Estimated by a model fitted to DFT

Zr2InN(0001)/LiNbO2(0001) was studied in ML-r²SCAN+rVV10 (remark: this method failed a lab check: work of separation), where its work per unit area to separate the interface into two free surfaces equals 1.03 J/m².
Fm-3m LaS(100) on P-3m1 TiSe2(0001) was studied in ML-r²SCAN+rVV10, where its work per unit area to separate the interface into two free surfaces equals 1.58 J/m².
CaZnF4(112)/hexagonal CdS(11-20) was studied in ML-r²SCAN+rVV10, where its work per unit area to separate the interface into two free surfaces equals 0.7 J/m².
Within ML-r²SCAN+rVV10, Fm-3m La(100) on Pm-3m LuMg(111) is found to have a work per unit area to separate the interface into two free surfaces of 1.81 J/m².